Estimates from a network trained on simulations for known or invented materials:

formula & symmetry & system & functional & remark & result \\
\hline
KLi$_2$P$_3$O$_9$ & P$\bar{1}$ & point defect Li$_{i}$, growth conditions giving the lowest defect formation energy & ML-r2SCAN with HSE06 band edges & further charges may be stable & formation energy with Fermi level in mid gap 0.68 eV \\
NaSmSe$_2$ (sodium samarium selenide) & R$\bar{3}$m & point defect Mg$_{Na}$, growth conditions giving the lowest defect formation energy & ML-r2SCAN+rVV10 with HSE06 band edges & further charges may be stable & formation energy with Fermi level in mid gap -0.56 eV \\
MgZn$_2$Te$_3$ (magnesium zinc telluride) & Cc & point defect Ga$_{Mg}$, growth conditions giving the lowest defect formation energy & ML-r2SCAN+rVV10 with HSE06 band edges & further charges may be stable & formation energy with Fermi level in mid gap 0.39 eV \\
orthorhombic silver indium selenide & - & point defect Ni$_{i}$ & an ML model of the study of a defect (r2SCAN+rVV10, against HSE06's band edges) & further charges may be stable & defect's formation energy in mid-gap, under the growth that favours it 1.28 eV \\
ordered Ga$_{0.75}$Al$_{0.25}$N & Cm & point defect Si$_{Ga}$ & an ML model of the study of a defect (r2SCAN, against HSE06's band edges, with one trapped carrier's self-interaction removed) & further charges may be stable & defect's formation energy in mid-gap, under the growth that favours it -0.55 eV \\
ordered Mg$_{0.5}$Zn$_{0.5}$Te & R3m & point defect Ba$_{Zn}$, growth conditions giving the lowest defect formation energy & ML-r2SCAN+rVV10 with HSE06 band edges & further charges may be stable & formation energy with Fermi level in mid gap 1.93 eV \\
lanthanum oxyfluoride & R$\bar{3}$m & point defect Cl$_{O}$, growth conditions giving the lowest defect formation energy & ML-r2SCAN with HSE06 band edges & further charges may be stable & formation energy with Fermi level in mid gap 0.52 eV \\
Hg$_2$CdTe$_2$Se & Cmc2$_1$ & point defect H$_{i}$ & an ML model of the study of a defect (r2SCAN+rVV10, against HSE06's band edges) & further charges may be stable & defect's formation energy in mid-gap, under the growth that favours it 1.12 eV \\
Gd$_2$Pd$_2$O$_5$ (gadolinium palladium oxide) & P4$_2$/m & point defect V$_{O}$, growth conditions giving the lowest defect formation energy & ML-r2SCAN with HSE06 band edges & further charges may be stable & formation energy with Fermi level in mid gap 1.99 eV \\
zirconium dioxide & P2$_1$/c & point defect In$_{Zr}$ & an ML model of the study of a defect (r2SCAN, against HSE06's band edges) & further charges may be stable & defect's formation energy in mid-gap, under the growth that favours it 0.29 eV \\
Mn3NbTe2S2 & Cmm2 & Mn on Nb's site, in the growth that favours it most & ML-r2SCAN with HSE06 band edges & further charges may be stable & formation energy with Fermi level in mid gap 0.85 eV \\
ordered Mg$_{0.5}$Cd$_{0.25}$Zn$_{0.25}$S & I$\bar{4}$2m & point defect V$_{S}$, growth conditions giving the lowest defect formation energy & ML-r2SCAN with HSE06 band edges & further charges may be stable & formation energy with Fermi level in mid gap 2.08 eV \\
BaPbZr$_2$O$_6$ (barium lead zirconium oxide) & P1 & point defect V$_{Pb}$, growth conditions giving the lowest defect formation energy & ML-r2SCAN with HSE06 band edges & further charges may be stable & formation energy with Fermi level in mid gap -0.04 eV \\
Ca2Ga2O5 & Pnma & interstitial B & an ML model of the study of a defect (r2SCAN, against HSE06's band edges) & further charges may be stable & defect's formation energy in mid-gap, under the growth that favours it 1.50 eV \\
Bi$_3$InSn$_2$Se$_8$ (bismuth indium tin selenide) & C2/m & point defect Ca$_{Sn}$, growth conditions giving the lowest defect formation energy & ML-r2SCAN+rVV10 with HSE06 band edges & further charges may be stable & formation energy with Fermi level in mid gap 0.28 eV \\
Mg$_6$MnFeO$_8$ (magnesium manganese iron oxide) & P4/mmm & point defect O$_{i}$, growth conditions giving the lowest defect formation energy & ML-r2SCAN with HSE06 band edges & further charges may be stable & formation energy with Fermi level in mid gap 2.66 eV \\
BeSiAsP & I212121 & Al on Si's site, in the growth that favours it most & ML-r2SCAN with HSE06 band edges & further charges may be stable & formation energy with Fermi level in mid gap 0.26 eV \\
Cu$_2$CdGeTe$_2$S$_2$ & C2 & point defect P$_{S}$, growth conditions giving the lowest defect formation energy & ML-r2SCAN with HSE06 band edges & further charges may be stable & formation energy with Fermi level in mid gap 0.81 eV \\
ordered W$_{0.5}$Mo$_{0.5}$Se$_2$ & P$\bar{6}$m2 & point defect Ta$_{W}$, growth conditions giving the lowest defect formation energy & ML-r2SCAN+rVV10 with HSE06 band edges & further charges may be stable & formation energy with Fermi level in mid gap -0.37 eV \\
BaBiF$_5$ (barium bismuth fluoride) & C2/c & point defect Zn$_{Bi}$, growth conditions giving the lowest defect formation energy & ML-r2SCAN with HSE06 band edges & further charges may be stable & formation energy with Fermi level in mid gap 0.20 eV \\
NaErO$_2$ (sodium erbium oxide) & C2/c & point defect N$_{O}$, growth conditions giving the lowest defect formation energy & ML-r2SCAN with HSE06 band edges & further charges may be stable & formation energy with Fermi level in mid gap 1.49 eV \\
In$_2$GaF$_5$ (indium gallium fluoride) & C2/c & point defect Li$_{i}$, growth conditions giving the lowest defect formation energy & ML-r2SCAN+rVV10 with HSE06 band edges & further charges may be stable & formation energy with Fermi level in mid gap 0.96 eV \\
BaMg$_3$Te$_4$ (barium magnesium telluride) & Pmn2$_1$ & point defect Sb$_{Te}$ & an ML model of the study of a defect (r2SCAN+rVV10, against HSE06's band edges) & further charges may be stable & defect's formation energy in mid-gap, under the growth that favours it 0.93 eV \\
Cs$_8$SnSb$_4$ (cesium tin antimonide) & Fd$\bar{3}$m & point defect V$_{Cs}$, growth conditions giving the lowest defect formation energy & ML-r2SCAN+rVV10 with HSE06 band edges & further charges may be stable & formation energy with Fermi level in mid gap 0.67 eV \\
NaBr·2H2O & P21/c & Mg on Na's site, in the growth that favours it most & ML-r2SCAN+rVV10 with HSE06 band edges & further charges may be stable & formation energy with Fermi level in mid gap 1.61 eV \\
La$_3$CuGeS$_7$ & P6$_3$ & point defect H$_{i}$, growth conditions giving the lowest defect formation energy & ML-r2SCAN with HSE06 band edges & further charges may be stable & formation energy with Fermi level in mid gap 1.61 eV \\
FeGa2SeS3 & P1 & Zn on Fe's site, in the growth that favours it most & ML-r2SCAN+rVV10 with HSE06 band edges & further charges may be stable & formation energy with Fermi level in mid gap 0.45 eV \\
Na$_2$GdIO$_6$ & P2$_1$/c & point defect Si$_{i}$ & an ML model of the study of a defect (r2SCAN, against HSE06's band edges) & further charges may be stable & defect's formation energy in mid-gap, under the growth that favours it 5.02 eV \\
Sn5Te2Se3 & Pmm2 & N on Se's site, in the growth that favours it most & ML-r2SCAN+rVV10 with HSE06 band edges & further charges may be stable & formation energy with Fermi level in mid gap 2.05 eV \\
Ag$_2$Hg$_2$SiS$_5$ & P$\bar{4}$ & point defect V$_{Si}$, growth conditions giving the lowest defect formation energy & ML-r2SCAN+rVV10 with HSE06 band edges & further charges may be stable & formation energy with Fermi level in mid gap 1.53 eV \\
leiteite (zinc metaarsenite) & - & point defect H$_{i}$, growth conditions giving the lowest defect formation energy & ML-r2SCAN+rVV10 with HSE06 band edges & further charges may be stable & formation energy with Fermi level in mid gap 1.09 eV \\
CsYCoSe3 & Cmcm & Ba on Cs's site, in the growth that favours it most & ML-r2SCAN+rVV10 with HSE06 band edges & further charges may be stable & formation energy with Fermi level in mid gap 0.54 eV \\